Machine-learning estimates, not calculations

Q: What does ML-predicted r2SCAN+rVV10 give for a film of cubic Ni3Si(111) on cubic HoN(100) (remark: this method failed a lab check: work of separation)?
A: The ideal work of separation is 2.07 J/m^2.

Q: What does ML-predicted r2SCAN+rVV10 give for Zr(0001)/CaWO4(001) (scheelite structure) (remark: this method failed a lab check: a work of adhesion's change between two substrates)?
A: The ideal work of separation is 2.16 J/m^2.

Q: What does ML-predicted r2SCAN+rVV10 give for a film of tetragonal CoGa3(001) on cubic Ir3Ge7(100)?
A: The ideal work of separation is 2.62 J/m^2.

Q: What does ML-predicted r2SCAN+rVV10 give for a film of orthorhombic ZrSi(001) on cubic YPd3(111)?
A: The ideal work of separation is 3.01 J/m^2.

Task: estimate the ML-predicted r2SCAN+rVV10 result for a film of cubic Mo(110) on tetragonal BaTe3(101) (remark: this method failed a lab check: work of separation).
Answer: ideal work of separation 2.39 J/m^2

Task: estimate the ML-predicted r2SCAN+rVV10 result for a film of hexagonal Co(10-11) on hexagonal WB2(0001).
Answer: ideal work of separation 5.33 J/m^2

Task: estimate the ML-predicted r2SCAN+rVV10 result for a film of rhombohedral RbTmO2(10-11) on cubic CuBr(110).
Answer: ideal work of separation 0.71 J/m^2

Task: estimate the ML-predicted r2SCAN+rVV10 result for a film of hexagonal AlN(10-10) on tetragonal RbAlF4(100).
Answer: ideal work of separation 1.2 J/m^2

Q: What does ML-predicted r2SCAN+rVV10 give for a film of hexagonal Mg(10-11) on tetragonal CdAs2(110) (remark: this method failed a lab check: work of separation)?
A: The ideal work of separation is 1.08 J/m^2.

Task: estimate the ML-predicted r2SCAN+rVV10 result for a film of tetragonal Zr3Ge(100) on cubic ZrW2(100).
Answer: ideal work of separation 4.69 J/m^2

Task: estimate the ML-predicted r2SCAN+rVV10 result for a film of cubic Ag(110) on hexagonal Tc(0001).
Answer: ideal work of separation 2.79 J/m^2

Task: estimate the ML-predicted r2SCAN+rVV10 result for Re(0001) on C(110) (diamond structure) (remark: this method failed its lab check).
Answer: ideal work of separation 5.39 J/m^2

Q: What does ML-predicted r2SCAN+rVV10 give for a film of orthorhombic CaSc2O4(001) on tetragonal PtS(110)?
A: The ideal work of separation is 1.35 J/m^2.

Task: estimate the ML-predicted r2SCAN+rVV10 result for a film of tetragonal Cu2ZnSnSe4(100) on cubic CoCr2O4(100).
Answer: ideal work of separation 1.3 J/m^2

Task: estimate the ML-predicted r2SCAN+rVV10 result for Cu(001)/LaGaO3(010) (orthorhombic perovskite structure) (remark: this method failed a lab check: a work of adhesion's change between two substrates).
Answer: ideal work of separation 1.93 J/m^2

Task: estimate the ML-predicted r2SCAN+rVV10 result for a film of cubic Au(110) on rhombohedral Ba3Nb2O8(0001) (remark: this method failed a lab check: work of separation).
Answer: ideal work of separation 0.5 J/m^2